# A fitted model's guesses for known or invented materials

Cs4CuAlTe4 (space group I222), Cu migration by the vacancy mechanism, charge: 1, path: the easiest by ML-r²SCAN on a learned potential's paths → Em 0.94 eV
cubic MoO3 (space group I-43m, #217), interstitial O (O_i) diffusion, ion charge: 3, path: the easiest by ML-HSE06 on a learned potential's paths → Em 1.04 eV
Mg4Zr3TiO12 (space group R32), Mg migration by the vacancy mechanism, charge: 2, path: the easiest by ML-HSE06 on a learned potential's paths → Em 1.53 eV
triclinic SrCN2 (space group P-1, #2), Sr diffusion via vacancies, ion charge: 2, path: the easiest by ML-HSE06 on a learned potential's paths → Em 1.21 eV